Machine-learning estimates, not calculations

Q: What does ML-r2SCAN+rVV10 give for the TiAl-terminated Ti₃AlC (001) (antiperovskite type)/Ir (001) interface (remark: this method has passed no lab check, and failed one on pairs that react)?
A: The work of separation W_sep is 5.5 J/m^2.

Task: estimate the ML-r2SCAN+rVV10 result for a film of tetragonal AlInAs₂ (001) [zincblende (100)] on orthorhombic CaNb₂O₄ (100).
Answer: work of separation W_sep 1.2 J/m^2

Task: estimate the ML-r2SCAN+rVV10 result for Im-3m V(110) on P-62m SrP(10-10) (remark: this method failed a lab check: work of separation).
Answer: work of separation W_sep 2.6 J/m^2

Task: estimate the ML-r2SCAN+rVV10 result for Im-3m Mo(100) on Ama2 Sr2SnS4(100) (remark: this method failed a lab check: work of separation).
Answer: work of separation W_sep 2.2 J/m^2

Q: What does ML-r2SCAN+rVV10 give for a film of orthorhombic YGe₃ (010) on tetragonal Ni₃P (110)?
A: The work of separation W_sep is 2.8 J/m^2.

Q: What does ML-r2SCAN+rVV10 give for a film of antifluorite Ir₂P (100) on tetragonal Zn₃P₂ (001) (remark: this method failed a lab check: work of separation)?
A: The work of separation W_sep is 3.8 J/m^2.

Task: estimate the ML-r2SCAN+rVV10 result for a film of orthorhombic Nb₃B₄ (101) on monoclinic ScTaO₄ (110) (remark: this method failed a lab check: work of separation).
Answer: work of separation W_sep 1.8 J/m^2

Q: What does ML-r2SCAN+rVV10 give for a film of hexagonal ZnO (10-10) on orthorhombic InBr (010)?
A: The work of separation W_sep is 0.7 J/m^2.

Task: estimate the ML-r2SCAN+rVV10 result for a film of hexagonal PtSn (10-10) on cubic Li₂Te (111) (remark: this method failed a lab check: work of separation).
Answer: work of separation W_sep 0.8 J/m^2

Q: What does ML-r2SCAN+rVV10 give for a film of bcc Mo (110) on tetragonal Ca₂ZnN₂ (110) (remark: this method failed a lab check: work of separation)?
A: The work of separation W_sep is 2.8 J/m^2.

Q: What does ML-r2SCAN+rVV10 give for Fm-3m Cu(110) on Pa-3 PtAs2(100) (remark: this method failed a lab check: work of separation)?
A: The work of separation W_sep is 2.3 J/m^2.

Task: estimate the ML-r2SCAN+rVV10 result for P63/mmc Na3Sb(0001) on Pm-3m LaAlO3(110).
Answer: work of separation W_sep 0.5 J/m^2

Task: estimate the ML-r2SCAN+rVV10 result for a film of hexagonal Ni₃N (0001) on hexagonal C (0001).
Answer: work of separation W_sep 0.5 J/m^2

Task: estimate the ML-r2SCAN+rVV10 result for a film of tetragonal TiAl (101) on cubic LaRu₂ (110).
Answer: work of separation W_sep 3.7 J/m^2

Q: What does ML-r2SCAN+rVV10 give for the YSi (010) (CrB type)/W (110) interface (remark: this method has passed no lab check, and failed one on pairs that react)?
A: The work of separation W_sep is 2.7 J/m^2.

Task: estimate the ML-r2SCAN+rVV10 result for P63/mmc Nb4AlC3(0001) on R-3c LaCuO3(01-12).
Answer: work of separation W_sep 7.1 J/m^2